# Neural-network predictions for materials that may not exist (not calculations)

| Crystal | Space group | Theory | Unsigned degree of spin polarisation at EF [%] |
|---|---|---|---|
| orthorhombic Al1 Cu4 Rh2 V1 Zr2 | Imm2 | ML-DFT-r2SCAN | 0.5 |
| monoclinic As8 Bi8 Ga15 Ni1 | C2 | ML-r2SCAN+rVV10 | 7.4 |
| Li3Al3Ni3O10 | P63/mmc | ML-DFT-r2SCAN | 95.6 |
| monoclinic Mn15 Pt1 Sb16 Sr8 | Cm | ML-r2SCAN+rVV10 | 1.5 |